Properties predicted by machine learning for possibly hypothetical materials (not calculations).

ZnIn4Se5 (P1); ML-r2SCAN+rVV10; average linear thermal expansion coefficient at 300 K: 9 ×10⁻⁶ K⁻¹
Sb5GeSe5 (C2/m); ML-r2SCAN, quasi-harmonic to first order; r²SCAN orientation-averaged coefficient of linear thermal expansion at 300 K: 19 ×10⁻⁶ K⁻¹
InTaO4 (indium orthotantalate) (No. 15); ML-r²SCAN; average linear thermal expansion coefficient at 300 K: 7 ×10⁻⁶ K⁻¹
CaVO4 (Cmmm); ML-r²SCAN; average linear thermal expansion coefficient at 300 K: 10 ×10⁻⁶ K⁻¹
YZnIn6 (P4/mmm); ML-r2SCAN, quasi-harmonic to first order; r²SCAN orientation-averaged coefficient of linear thermal expansion at 300 K: 21 ×10⁻⁶ K⁻¹
Ir3Si (No. 221); ML-r²SCAN; average linear thermal expansion coefficient at 300 K: 8 ×10⁻⁶ K⁻¹
BaAgIn5 (No. 123); ML-r²SCAN; average linear thermal expansion coefficient at 300 K: 22 ×10⁻⁶ K⁻¹
Hf3Si2GeO12 (No. 141); ML-r2SCAN, quasi-harmonic to first order; r²SCAN orientation-averaged coefficient of linear thermal expansion at 300 K: 3 ×10⁻⁶ K⁻¹